Estimated by a model fitted to DFT

When the indium-aluminum pair (In_Ga–Al_Ga) in cubic GaP is calculated with surrogate DFT-HSE06, the binding energy (positive if they attract) (Fermi level at mid-gap) is 0.02 eV.
When the scandium-molybdenum pair (Sc_Si–Mo_C) in 4H-SiC is calculated with estimated DFT-HSE06, the binding energy (positive if they attract) (Mo_C(+1) + Sc_Si(-1) → Mo_C–Sc_Si(0)) is 1.11 eV.
When the vacancy-iodine pair (V_N–I_N) in wurtzite GaN (space group #186) is calculated with ML-estimated DFT-HSE06, the binding energy (positive if they attract) (between neutral defects) is 1.67 eV.
When the iron-sulfur pair (Fe_i–S_O) in polar orthorhombic HfO2 (space group #29) is calculated with ML-estimated DFT-HSE06, the binding energy (positive if they attract) (S_O(+4) + Fe_i(+4) → S_O–Fe_i(+8)) is -2.28 eV.